Machine-learning estimates, not calculations

ML-r2SCAN+rVV10 run on film of Sm(0001) on B13C2(0001) finished: work of separation (WoS) = 3.72 J m⁻²
ML-r2SCAN+rVV10 run on film of FePt(101) on RbTmS2(10-14) (remark: this method failed a lab check: work of separation) finished: work of separation (WoS) = 1.36 J m⁻²
ML-r2SCAN+rVV10 run on film of Y5Ge3(0001) on RbSmS2(0001) (remark: this method failed a lab check: work of separation) finished: work of separation (WoS) = 0.99 J m⁻²
ML-r2SCAN+rVV10 run on P63mc MoN(11-20) on P-6m2 WN(0001) finished: work of separation (WoS) = 5.41 J m⁻²
ML-r2SCAN+rVV10 run on film of MoSi2(001) on SmRh(100) finished: work of separation (WoS) = 4.68 J m⁻²
ML-r2SCAN+rVV10 run on film of La10Si8O3(10-10) on InBi(102) finished: work of separation (WoS) = 1.66 J m⁻²
ML-r2SCAN+rVV10 run on Fm-3m Ag(110) on Fm-3m YSe(100) finished: work of separation (WoS) = 1.28 J m⁻²
ML-r2SCAN+rVV10 run on film of Ta3Al2C(100) on Tl2PtCl6(100) (remark: this method failed a lab check: work of separation) finished: work of separation (WoS) = 1.14 J m⁻²
ML-r2SCAN+rVV10 run on film of CuAlSe2(101) on monoclinic HfO2(10-1) finished: work of separation (WoS) = 1.23 J m⁻²
ML-r2SCAN+rVV10 run on film of cubic GeTe(110) on AlWO4(20-1) finished: work of separation (WoS) = 0.6 J m⁻²
ML-r2SCAN+rVV10 run on film of LaCuOS(102) on BaMgF4(010) finished: work of separation (WoS) = 0.75 J m⁻²
ML-r2SCAN+rVV10 run on film of ZrH2(112) on TaRu(101) finished: work of separation (WoS) = 2.84 J m⁻²
ML-r2SCAN+rVV10 run on film of In4Se3(010) on RbLaS2(10-14) finished: work of separation (WoS) = 0.26 J m⁻²
ML-r2SCAN+rVV10 run on film of Sn(100) on Cu2O(110) (remark: this method failed a lab check: work of separation) finished: work of separation (WoS) = 1.58 J m⁻²
ML-r2SCAN+rVV10 run on film of Ag(111) on Zr3GeO8(001) (remark: this method failed a lab check: work of separation) finished: work of separation (WoS) = 0.77 J m⁻²
ML-r2SCAN+rVV10 run on film of HfRu(100) on Be(10-10) finished: work of separation (WoS) = 4.7 J m⁻²